All results below come from a machine-learned surrogate that estimates what the named method would give; none is a calculation or measurement. Some random noise has been added.

What does estimated hybrid DFT (HSE06) give for the full dissociation energy (cost of separating the cluster into a vacancy and individual dopants, all neutral) of a single BeZn3V defect in α-germanium? about 3.14 eV.
System: a Pd-vacancy complex (Va_Si–Pd_Si) in Si; functional: estimated hybrid DFT (HSE06); association energy (positive = bound) for neutral defects: 2.7 eV.
Within the estimated hybrid DFT (HSE06) approximation, the trapping energy (energy released when the neutral cluster binds one more neutral interstitial) for one Hf atom in an interstitial position bound to the Si2V cluster in Ge takes the value 3.6 eV.
Checked the estimated hybrid DFT (HSE06) total cluster binding energy for a vacancy with one Te and one Se on neighbouring lattice sites in silicon-I (remark: all defects neutral) and got 5.6 eV.
Q: What is the estimated hybrid DFT (HSE06) E_bind for neutral defects (isolated defects minus complex) for interstitial Cr next to interstitial Nb in diamond cubic Si (Fd-3m)? A: 0.80 eV.
Based on estimated hybrid DFT (HSE06), the binding energy of the complex (neutral pair from neutral constituents, energy released on pairing) for a substitutional C dopant next to a vanadium interstitial in diamond cubic silicon is estimated at 0.4 eV.
The table lists the estimated hybrid DFT (HSE06) binding energy (neutral pair from neutral constituents, > 0 is attractive) for the Cl_Ge-Pd_i complex in diamond-cubic germanium as 1.7 eV.
Estimated hybrid DFT (HSE06) predicts the binding energy (positive if they attract) (between neutral defects) for a substitutional Pt atom paired with a substitutional Re atom (PtSi–ReSi) in Si-I to be 0.77 eV.
For the vacancy-dopant cluster Bi2Ga2V in Si, the cluster binding energy (isolated neutral vacancy and dopants minus the neutral cluster) expected from estimated hybrid DFT (HSE06) is 6.1 eV.
For a system consisting of a defect pair of substitutional tantalum and substitutional fluorine in Si, the estimated hybrid DFT (HSE06) Eb for neutral defects (energy cost of separating the pair) is 2.58 eV.
System: Hf on Si's site next to interstitial O in zinc-blende SiGe (F-43m, an ordered alloy); functional: estimated hybrid DFT (HSE06); complex binding energy (neutral defects, positive means attraction): 1.6 eV.
The short answer is that the estimated hybrid DFT (HSE06) incremental interstitial binding energy for the vacancy-dopant cluster Mg2V in Si-I after capturing the N interstitial (remark: all defects neutral) is 4.43 eV.
Estimated hybrid DFT (HSE06) | substitutional antimony adjacent to substitutional ruthenium in Ge | E$_b$ for neutral pair from neutral constituents (energy released on pairing) | 1.1 eV
Estimated capture energy (drop in energy on adding one neutral interstitial to the neutral cluster) for a single Li interstitial held at a cluster of three Sb substituted next to a vacancy in germanium (estimated hybrid DFT (HSE06)): about 0.8 eV.
Our estimated hybrid DFT (HSE06) estimate of the total cluster binding energy for a vacancy whose nearest neighbours include two Ga and one P in Si (remark: all defects neutral) is 4.38 eV.
Checked the estimated hybrid DFT (HSE06) vacancy-dopant cluster binding energy (amount by which the neutral cluster lies below all its isolated neutral parts) for the dopant-decorated vacancy Mg2AlV in α-Ge and got 2.8 eV.
